Estimates, from a fitted model

For each compound: ML-estimated characteristic Debye temperature [kelvins]; ML-estimated modulus of compression [GPa]; ML-estimated room-temperature thermal conductivity [W/(cm K)]; ML-estimated mean atomic volume [Å³]; ML-estimated heat of formation [eV/atom]
SnPd2 intermetallic: 210 140 0.273 16.4 -0.60
sodium tin phosphide NaSn2P2: 250 41.6 0.062 24 -0.31
ScRe2SiC: 360 220 0.151 13.9 -0.52
PrPd2Zn intermetallic: 210 89 0.201 19.3 -0.73
Ca2HfSi4O12: 570 129 0.0296 12.8 -3.39
Ta0.34Mo0.66 [Im-3m]: 370 247 1.22 16.4 -0.14
LuPdNi4 intermetallic: 340 160 0.377 13.9 -0.40
Te0.92O0.08: 150 21.2 0.0112 32 -0.10
Ta7Er3B8: 460 213 0.310 13.4 -0.67
La3Mg7C4: 370 63 0.071 19.7 -0.19
Zn3Ag6Pt2 intermetallic: 260 128 1.01 15.8 -0.19
Mn7B3: 670 223 0.104 9.4 -0.31
nickel sulfide Ni3S: 350 152 0.118 11.9 -0.30
CoRe4Ge6H4O2: 330 133 0.0420 12.7 -0.35
PO [Fm-3m, No. 225]: 290 14.3 0.095 16.3 -1.41
In2Ge0.21P0.79Os5: 260 233 0.070 15.6 0.12